Machine-learning estimates, not calculations

compound  symmetry  system  functional  remark  result
theta-Al2O3  C2/m  interstitial Co next to interstitial Ni  estimated HSE06  shallow levels aren't counted  transition level below conduction band (0/-1) 0.56 eV
rock-salt MgO  -  substitutional Br on the O site and one Ca atom in place of a host Mg atom on neighbouring sites  ML-estimated HSE06  shallow levels aren't counted  E_C − ε(+2/+1) 6.25 eV
ceria (CeO2)  Fm-3m  nearest-neighbor pair of an extra, interstitial Cu atom and an O_Ce substitution  ML-estimated HSE06  shallow levels aren't counted  -1/-2 level below the conduction band minimum 0.6 eV
alpha-quartz SiO2  -  Li on Si's site next to interstitial H  ML-estimated HSE06  shallow levels aren't counted  transition level below conduction band (-1/-2) 4.06 eV
3C-carborundum  No. 216  Ga substitutional on Si complexed with a vanadium interstitial defect  ML-estimated DFT-HSE06  shallow levels aren't counted  (1+/2+) defect level below the bottom of the conduction band 1.21 eV
bulk 2H-MoS2  -  interstitial H next to interstitial O  ML-HSE06  shallow levels aren't counted  depth of the 0/-1 level below the CBM 0.22 eV
cubic BN  -  complex of a Nb atom occupying a B site and Nb at a B site  ML-HSE06  shallow levels aren't counted  +4/+3 level below the conduction band minimum 4.26 eV
o-HfO2  Pca21  F on O's site next to P on Hf's site  surrogate HSE06  shallow levels aren't counted  -4/-6 level below the conduction band minimum 0.16 eV
zinc-blende GaP  -  Na substituting for Ga paired with one Cd atom in place of a host Ga atom at nearest-neighbour distance  ML-estimated HSE06  shallow levels aren't counted  -2/-3 level below the conduction band minimum 1.15 eV
zinc-blende BAs  -  Ta_B substitutional defect and the Li_B substitutional defect on neighbouring sites  ML-HSE06  shallow levels aren't counted  +1/0 level below the conduction band minimum 1.53 eV
tungstenite (WS2)  P63/mmc  complex of Ga replacing a S atom and In in place of one W atom  surrogate HSE06  shallow levels aren't counted  -1/-2 transition level relative to the CBM (downward) 0.36 eV
zinc-blende AlAs  -  F on As's site next to interstitial Ni  estimated HSE06  shallow levels aren't counted  CBM-referenced depth of ε(0/-2) 0.27 eV
wurtzite AlN  -  As on N's site next to Y on Al's site  ML-HSE06  shallow levels aren't counted  ε(+1/0) measured down from the conduction band edge 4.01 eV
m-ZrO2  -  complex of Cu in place of one Zr atom and substitutional Re on the Zr sublattice  ML-estimated HSE06  shallow levels aren't counted  E_C − ε(+1/0) 2.83 eV
zinc-blende ZnS  F-43m  nearest-neighbor pair of a C_i interstitial and Nb at a Zn site  estimated HSE06  shallow levels aren't counted  transition level below conduction band (+2/+1) 3.03 eV
anatase TiO2  -  1NN complex of the Zn-on-Ti substitution with F substituting for O  ML-HSE06  shallow levels aren't counted  +2/+1 thermodynamic level below the CBM 3.05 eV